Formula & Functional & Remark & ΔE_form [eV atom⁻¹] \\
\hline
melt-quenched amorphous silicon-arsenic-sulfur (14 at.% Si, 58 at.% As and 28 at.% S) & ML-r2SCAN+D3 & a learned potential made the glass & -0.14 \\